A fitted model's guesses for possibly hypothetical materials (not calculations).

We ran ML-r²SCAN+rVV10 on cubic BP (111)A on top of cubic ZnSe (110) (remark: this method failed a lab check) and found that its work of separation is 1.21 J/m².
We ran ML-r²SCAN+rVV10 on rhombohedral Al₂O₃ (011̄2) on top of β-Ta₂N (112̄1̄) (remark: this method failed a lab check) and found that its work of separation is 2.43 J/m².
We ran ML-r²SCAN+rVV10 on body-centered tetragonal In (001) on top of tetragonal SnO₂ (110), lattice match 2 (remark: this method failed a lab check) and found that its work of separation is 1.29 J/m².
We ran ML-r²SCAN+rVV10 on orthorhombic W₂C (010) on top of α-Al (111) (remark: this method failed a lab check) and found that its work of separation is 3.97 J/m².
We ran ML-r²SCAN+rVV10 on monoclinic Ta₂Te₃ (201̄) on top of hexagonal Ti (101̄1) (remark: this method failed a lab check) and found that its work of separation is 1.93 J/m².
When tetragonal MoO₂ (100) on top of rhombohedral CdCl₂ (0001) is calculated with ML-r²SCAN+rVV10 (remark: this method failed a lab check), the work of separation is 0.15 J/m².
We ran ML-r²SCAN+rVV10 on cubic CdS (110) on top of cubic SiGe (110) (remark: this method failed a lab check) and found that its work of separation is 1.66 J/m².
We ran ML-r²SCAN+rVV10 on cubic SiGe (110) on top of cubic TiPtGe (110) (remark: this method failed a lab check) and found that its work of separation is 2.93 J/m².
We ran ML-r²SCAN+rVV10 on P-6m2 WC(10-10) on Fd-3m Si(110), fit 2 (remark: this method failed a lab check) and found that its work of separation is 3.29 J/m².
We ran ML-r²SCAN+rVV10 on hexagonal AuSn (0001) on top of tetragonal LaOF (100), lattice match 2 (remark: this method failed a lab check) and found that its work of separation is 0.86 J/m².
When tetragonal AlGaAs₂ (100) [zincblende (110)] on top of orthorhombic InBr (010) is calculated with ML-r²SCAN+rVV10 (remark: this method failed a lab check), the work of separation is 0.49 J/m².
When R-3m As(0001) on P3121 Se(10-10) is calculated with ML-r²SCAN+rVV10 (remark: this method failed a lab check), the work of separation is 0.28 J/m².
When hexagonal Hf (101̄0) on top of orthorhombic Ag₂BaSnSe₄ (100) is calculated with ML-r²SCAN+rVV10 (remark: this method failed a lab check), the work of separation is 2.58 J/m².
We ran ML-r²SCAN+rVV10 on hexagonal SrIn₂P₂ (0001) on top of cubic CaF₂ (110), lattice match 4 (remark: this method failed a lab check) and found that its work of separation is 0.47 J/m².
When tetragonal AlGaAs₂ (112) [zincblende (110)] on top of tetragonal TeO₂ (100), lattice match 3 is calculated with ML-r²SCAN+rVV10 (remark: this method failed a lab check), the work of separation is 0.81 J/m².
We ran ML-r²SCAN+rVV10 on P63mc AlN(0001)B on I4/m Nb5Te4(110) (remark: this method failed a lab check) and found that its work of separation is 1.38 J/m².
When hexagonal Cr₂AlC (0001) on top of M'-GdTaO₄ (001) is calculated with ML-r²SCAN+rVV10 (remark: this method failed a lab check), the work of separation is 2.26 J/m².
We ran ML-r²SCAN+rVV10 on Pbam Bi2Al4O9(100) on P-3m1 HfSe2(0001) (remark: this method failed a lab check) and found that its work of separation is 0.15 J/m².
When hexagonal GaS (0001) on top of monoclinic As₂Te₃ (100) is calculated with ML-r²SCAN+rVV10 (remark: this method failed a lab check), the work of separation is 0.21 J/m².
We ran ML-r²SCAN+rVV10 on tetragonal InGaP₂ (001) [zincblende (100)] on top of trigonal CdAs₂O₆ (101̄2) (remark: this method failed a lab check) and found that its work of separation is 1.07 J/m².
When orthorhombic Ir₂Si (001) on top of α2-Ti₃Al (0001) is calculated with ML-r²SCAN+rVV10 (remark: this method failed a lab check), the work of separation is 5.24 J/m².
When hexagonal Nb₃S₄ (101̄0) on top of chalcopyrite AgInTe₂ (001) is calculated with ML-r²SCAN+rVV10 (remark: this method failed a lab check), the work of separation is 1.02 J/m².
We ran ML-r²SCAN+rVV10 on orthorhombic Pd₃S (001) on top of L12 Ni₃Si (110), lattice match 2 (remark: this method failed a lab check) and found that its work of separation is 3.80 J/m².
When P63/mmc Ti(10-11) on I-42d ZnGeP2(100) is calculated with ML-r²SCAN+rVV10 (remark: this method failed a lab check), the work of separation is 3.40 J/m².